Chevrel-phase Mo3Se4, (10-11) surface by an ML model of the study of adsorption in HSE06 (starting from r²SCAN's structures) → HSE06 ΔE_ads(S) 0.17 eV
Mg8Zn2Sn [C2/m], (010) surface by an ML model of the study of adsorption in HSE06+D4 (starting from r²SCAN's structures) → energy of adsorption of hydrogen from D4-corrected HSE06 -0.29 eV
LaTaSn [P4/nmm], (112) surface by ML-RPBE → H adsorption energy (RPBE) -1.01 eV
Pt2AgCu2 [Immm], (105) surface by ML-DFT (r2SCAN) → r2SCAN-calculated nitrogen adsorption energy ΔE_N 0.67 eV
Ti2MoBe [P4/mmm], (102) surface by ML-DFT (r2SCAN) → r2SCAN-calculated oxygen adsorption energy ΔE_O -3.15 eV
YIn3Ga2 [Immm], (011) surface by an ML model of the study of adsorption in HSE06 (starting from r²SCAN's structures) → ΔE_ads(HCOO) at the HSE06 level -2.15 eV
ScTi5N3 [Pmn21], (010) surface by ML-RPBE → H adsorption energy (RPBE) -1.06 eV
Ba8Au2O [C2/m], (10-1) surface by an ML model of the study of adsorption in HSE06 (starting from r²SCAN+rVV10's structures) → HSE06 ΔE_ads(O) -2.17 eV
SrAl3Cu2 [P6/mmm], (11-21) surface by ML-RPBE → H adsorption energy (RPBE) -0.36 eV
Sc4AlN2 [Cmcm], (130) surface by an ML model of the study of adsorption in HSE06+D4 (starting from r²SCAN's structures) → energy of adsorption of hydrogen from D4-corrected HSE06 -1.38 eV
Y3ScTi4Nb4 [P4/nmm], (001) surface by ML-RPBE → H adsorption energy (RPBE) -0.65 eV
Ca3Au2Zn4 [C2/m], (110) surface by ML-RPBE → H adsorption energy (RPBE) -0.13 eV
LaSc2Pt9 [R-3m], (11-20) surface by ML-RPBE → adsorption energy of CO calculated with the RPBE functional -1.59 eV
HgAlCrS4 [P3m1], (01-12) surface by an ML model of the study of adsorption in HSE06+D4 (starting from r²SCAN's structures) → energy of adsorption of fluorine from D4-corrected HSE06 -0.12 eV
Mo3P (trimolybdenum phosphide) [Pm-3n], (100) surface by an ML model of the study of adsorption in HSE06 (starting from r²SCAN's structures) → ΔE_ads(CO) at the HSE06 level -2.02 eV
SrWO4 (strontium tungstate) [I4_1/a], (001) surface by an ML model of the study of adsorption in HSE06+D4 (starting from r²SCAN's structures) → energy of adsorption of CO from the D4-corrected HSE06 hybrid functional -0.39 eV
Zn6P2H5Pd6 [P4_2/mmc], (101) surface by an ML model of the study of adsorption in HSE06+D4 (starting from r²SCAN+rVV10's structures) → energy of adsorption of sulfur from D4-corrected HSE06 -1.07 eV
CsTa3MgSi8Sb16 [P-6m2], (11-20) surface by ML-DFT (r2SCAN) → r2SCAN-calculated hydrogen adsorption energy ΔE_H -0.56 eV
TaInC [P-1], (02-3) surface by an ML model of the study of adsorption in HSE06 (starting from r²SCAN's structures) → HSE06 ΔE_ads(O) -0.93 eV
Os2SiP [Pbca], (010) surface by ML-RPBE → adsorption energy of OH calculated with the RPBE functional -0.45 eV
BaPdSi2Ge [I4mm], (112) surface by ML-RPBE → H adsorption energy (RPBE) -0.30 eV
La2PdO4 [Cmce], (131) surface by ML-DFT (r2SCAN) → r2SCAN-calculated adsorption energy E_ads for CO -1.58 eV
Hf3PtP7 [Pm], (10-2) surface by ML-RPBE → H adsorption energy (RPBE) -0.38 eV
ZnGa2SiO6 [Imma], (110) surface by ML-DFT (r2SCAN) → r2SCAN-calculated fluorine adsorption energy ΔE_F 1.19 eV